A fitted model's guesses for real and hypothetical materials:

ML-r2SCANh run on Rb7LuS6 [R3] finished: electronic dielectric constant = 3.08
ML-r²SCAN run on Ba2As6O11 [P-1] finished: electronic dielectric constant = 3.59
ML-HSE06 run on Pb2ScPO6 [Fm-3m] finished: electronic dielectric constant = 5.25
ML-B3LYP run on K4Ac3Te2IO12 [C2/c] finished: electronic dielectric constant = 3.25